Machine-learning estimates, not calculations

crystal; theory; remark; W_sep [J/m²]
TmNiSb(110) on top of Si(110); estimated r2SCAN+rVV10; -; 2.3
Ba(110) on top of WSi2(110); estimated r2SCAN+rVV10; this method has passed no lab check, and failed one on pairs that react; 2
Ag(100) on top of PmPo(100); estimated r2SCAN+rVV10; -; 1.4
PtGe(101) on top of LaSeF(10-12); estimated r2SCAN+rVV10; this method failed a lab check: work of separation; 1.2
P63/mmc Zn(0001) on P63/mmc AuSn(10-10); estimated r2SCAN+rVV10; -; 1.1
Zr(0001) on top of α-cristobalite-structured SiO2(111); estimated r2SCAN+rVV10; this method failed a lab check: a work of adhesion's change between two substrates; 2.2
Ru(0001) on top of TlBiS2(10-11); estimated r2SCAN+rVV10; this method failed a lab check: work of separation; 2
LaRh2(111) on top of Ti6Ge5(110); estimated r2SCAN+rVV10; -; 3.1
Pd(111) on top of TaB(001); estimated r2SCAN+rVV10; -; 4.8
TiN(001) on top of Al-terminated LiAlO2(101); estimated r2SCAN+rVV10; this method failed a lab check: a work of adhesion's change between two substrates; 1.2
Ag(100) on top of Bi2Se3(0001); estimated r2SCAN+rVV10; this method failed a lab check: work of separation; 0.8
Ir3Si(001) on top of Nb3Sn(100); estimated r2SCAN+rVV10; -; 5.4
Sn(110) on top of MgAl2C2(0001); estimated r2SCAN+rVV10; this method failed a lab check: work of separation; 0.9
NiMnSb(110) on top of In(101); estimated r2SCAN+rVV10; -; 1.5
YP(100) on top of BaTe(100); estimated r2SCAN+rVV10; this method failed a lab check: work of separation; 0.5
Pm-3m FeRh(111) on Pbam Y4C5(010); estimated r2SCAN+rVV10; -; 3.8
Pm-3m TiRu(110) on Pnma YAlO3(001); estimated r2SCAN+rVV10; this method failed a lab check: work of separation; 2.5
Fm-3m Pd(110) on R-3m SrUO4(01-12); estimated r2SCAN+rVV10; this method failed a lab check: work of separation; 1.3
YH2(110) on top of YIr2(110); estimated r2SCAN+rVV10; -; 3.1
BeTe(110) on top of ilmenite-type CaSnO3(10-14); estimated r2SCAN+rVV10; -; 1.3
I41/amd Sn(110) on I4/mcm W2B(211); estimated r2SCAN+rVV10; -; 2.8
Pm-3m ZrRu(100) on P6/mmm YB2(10-11); estimated r2SCAN+rVV10; -; 3.9
Ru2Si(001) on top of La2O2Se(01-11); estimated r2SCAN+rVV10; this method failed a lab check: work of separation; 1.2
PdTe(0001) on top of Hf2Te(001); estimated r2SCAN+rVV10; -; 1.5
Sn(100) on top of V2C(111); estimated r2SCAN+rVV10; this method has passed no lab check, and failed one on pairs that react; 2.5
I41/amd NbBO4(100) on F-43m GaN(111)A; estimated r2SCAN+rVV10; -; 2.2
Ac(100) on top of VP(10-10); estimated r2SCAN+rVV10; -; 2.4
MoP(0001) on top of Zr(0001); estimated r2SCAN+rVV10; -; 5.5
NbRh3(100) on top of Na3OCl(100); estimated r2SCAN+rVV10; this method failed a lab check: work of separation; 2
Cd(10-10) on top of GaO2H(100); estimated r2SCAN+rVV10; this method failed a lab check: work of separation; 0.4
Gd2BiO2(101) on top of Pd2Ge(11-21); estimated r2SCAN+rVV10; -; 1.3
LiO(10-10) on top of NdSe2(100); estimated r2SCAN+rVV10; -; 0.7